Estimated by a model fitted to DFT

| Compound | Symmetry | System | Method | Remark | Transition level above valence band (+3/+1) [eV] |
|---|---|---|---|---|---|
| HfO2 | Pca21 | Ta on Hf's site next to interstitial C | estimated hybrid DFT (HSE06) | shallow levels aren't counted | 2.96 |